Note: every value here is a machine-learned estimate of the named method's result; none was calculated or measured. Some random noise has been added.

Next is NiAl(110)/SrO-ended cubic perovskite-type SrTiO3(001) with B at a coverage of 0.12 ML between film and substrate (remark: not checked against measurements), where ML-r2SCAN puts the work of separation after relaxation at 1.43 J/m².
The ML-r2SCAN prediction for the work of separation of the Cr(110)/Ni2Si(100) (Co2Si structure) boundary decorated with Cl at 2/3 monolayer coverage (remark: not checked against measurements) is about 0.5 J/m2.
The ML-r2SCAN functional places the film-substrate work of separation (including relaxation, with the impurity remaining on the surface where it is more stable) for Au(001) bonded to WB(112) (α-MoB structure) with 7.8 C atoms per square nanometre in between (remark: not checked against measurements) at 1.5 J/m2.
Note on an overlayer of Zn(0001) on Ga2O3(100) (β-gallia structure) with 1.2e15 O atoms per square centimetre at the buried interface (remark: not checked against measurements): work of separation with ML-r2SCAN is 0.48 J/m2.
Using ML-r2SCAN+rVV10, we find that the relaxed interfacial work of separation for the Sn(100)/Al-ended 211 MAX-type V2AlC(0001) stack with 5.2 S atoms per square nanometre between the layers (remark: this method has passed no lab check, and failed one on pairs that react) is about 0.6 J/m².
At the ML-r2SCAN level, the relaxed separation work for Rh(111) on TiO2(101) (rutile structure) with an amount of B equivalent to 1/4 ML trapped beneath the film (remark: not checked against measurements) is 1.36 J/m2.
The ML-r2SCAN prediction for the relaxed work of adhesion of a layer of Au(111) on a substrate of MoN-ended δ-MoN-type MoN(11-20) with O at 12.5 atoms per nm² sandwiched between them (remark: not checked against measurements) is 0.02 J/m2.
When the Os(0001)/wurtzite-type BeO(11-20) stack with 1.2e15 Cl atoms per square centimetre between the layers (remark: this method failed a lab check: a work of adhesion's change between two substrates) is treated with ML-r2SCAN+rVV10, the relaxed work of separation (cost per unit area of detaching the film, with the impurity on the more favourable face) is 0.37 J/m2.
For the relaxed separation work (lower of the values for leaving the impurity on the film or on the substrate) for Mo(110) bonded to rock salt-type NaCl(110) with Cl at a dose of 1.4e15 cm^-2 in between (remark: not checked against measurements), the ML-r2SCAN value is about 0.2 J/m².
Estimated work of separation after relaxation for the CuAu(101)/ζ-Fe2N-type V2C(110) boundary decorated with 0.68 ML of P (remark: this method has passed no lab check, and failed one on pairs that react) (ML-r2SCAN+rVV10): 1.41 J/m2.
Turning to Sn(100) deposited over B at a coverage of 1.17 ML on LaOBr(001) (matlockite structure) (remark: not checked against measurements), the ML-r2SCAN work of separation after relaxation amounts to about 0.06 J/m2.
Checked the ML-r2SCAN relaxed adhesion energy (work per area to split the interface, minimized over which surface keeps the impurity) for Pd(001) bonded to corundum-type Al2O3(11-20) with 9.8 atoms of S per square nanometre in between (remark: not checked against measurements) and got about 0.0 J/m².
ML-r2SCAN+rVV10 puts the work of separation (relaxed, with the impurity staying on whichever surface gives the lower energy) for rutile-type TiO2(100) covered first with Zr impurities at 1.1e15 cm⁻² and then with Pt(001) (remark: this method failed a lab check: a work of adhesion's change between two substrates) at about 2.02 J/m2.
When the Al(001)/corundum-type Al2O3(0001) stack with 1.2e15 S atoms per square centimetre between the layers (remark: this method failed a lab check: a work of adhesion's change between two substrates) is treated with ML-r2SCAN+rVV10, the interfacial work of separation (both surfaces relaxed, impurity retained by the one that binds it more strongly) is 1.2 J/m².
